crystal, method, remark, static dielectric constant ε0
melt-quenched amorphous Al25.6La14.4O60, ML-r²SCAN, a learned potential made the glass, 14.6
"melt-quenched amorphous germanium-antimony-selenium (44 at.% Ge, 11 at.% Sb and 45 at.% Se)", ML-r²SCAN, a learned potential made the glass, 22.4
melt-quenched amorphous Y29.1Zn13.7O57.3, ML-r²SCAN, a learned potential made the glass, 17.4
melt-quenched amorphous Al30.8Bi9.2O60, ML-r²SCAN, a learned potential made the glass, 12.3
melt-quenched amorphous Zr32.3Hf1O66.7, ML-r²SCAN, a learned potential made the glass, 24.3
amorphous As50Ta50 oxide, ML-r²SCAN, a learned potential made the glass, 14.2
"melt-quenched amorphous indium-gallium-germanium-silicon (35 at.% In, 12 at.% Ga, 22 at.% Ge and 31 at.% Si)", ML-r²SCAN, a learned potential made the glass, 22.9
melt-quenched amorphous Hf22.1Al7.1Ga6.4O64.4, ML-r²SCAN, a learned potential made the glass, 15.7
melt-quenched amorphous In19.8Sn9.9Si7O63.4, ML-r²SCAN, a learned potential made the glass, 13.3
amorphous Si87B9Ir4 oxide, ML-r²SCAN, a learned potential made the glass, 3.80
melt-quenched amorphous Si24Sr9P2.9O64.2, ML-r²SCAN, a learned potential made the glass, 6.31
melt-quenched amorphous Si33.2Zr2.5O50.2N14.1, ML-r²SCAN, a learned potential made the glass, 5.39
"melt-quenched amorphous antimony-tellurium-selenium (26 at.% Sb, 63 at.% Te and 11 at.% Se)", ML-r²SCAN, a learned potential made the glass, 41.8
melt-quenched amorphous Si34.1B3.4Ba2.9Al1.7O16.2N41.7, ML-r²SCAN, a learned potential made the glass, 8.1
amorphous H38Ga42Ca20 at 2.104 g/cm³, ML-r²SCAN, a learned potential made the glass, 15.2
amorphous Zn57Ge28Si15 oxide, ML-r²SCAN, a learned potential made the glass, 9.8
amorphous Hf74Mg26 oxynitride with 39% N, ML-r²SCAN, a learned potential made the glass, 21.1
melt-quenched amorphous Al26.5Sr16.9O56.6, ML-r²SCAN, a learned potential made the glass, 10.1
amorphous Pb50Fe38Zr12 oxide, ML-r²SCAN, a learned potential made the glass, 19.5
amorphous B55Si24Ca12Al9 oxide, ML-r²SCAN, a learned potential made the glass, 5.07
melt-quenched amorphous Zn25.4Lu21.7O42.9N10.1, ML-r²SCAN, a learned potential made the glass, 15.6
"melt-quenched amorphous yttrium-silicon-hydrogen (27 at.% Y, 44 at.% Si and 29 at.% H, 2.078 g/cm3)", ML-r²SCAN, a learned potential made the glass, 15.8
amorphous B51Pb26Ti23 oxide, ML-r²SCAN, a learned potential made the glass, 13.5
amorphous Ga17As11Se66S6, ML-r²SCAN, a learned potential made the glass, 11.3
amorphous Si51Ge31Ta18 oxide, ML-r²SCAN, a learned potential made the glass, 5.87
amorphous Ba46Zr31Si18Ge5 oxide, ML-r²SCAN, a learned potential made the glass, 14.3
melt-quenched amorphous La37.7Sr9.4O26.4N26.4, ML-r²SCAN, a learned potential made the glass, 25.5
melt-quenched amorphous Y29.5Si6.7Ca3.1O60.7, ML-r²SCAN, a learned potential made the glass, 15.8
non-crystalline IZO (Zn:In = 83:17), ML-r²SCAN, a learned potential made the glass, 13.0
amorphous Si46Al34B20 oxide, ML-r²SCAN, a learned potential made the glass, 4.75
melt-quenched amorphous Si24.3Hf9O66.7, ML-r²SCAN, a learned potential made the glass, 6.01
amorphous La53Al47 oxynitride with 22% N, ML-r²SCAN, a learned potential made the glass, 19.4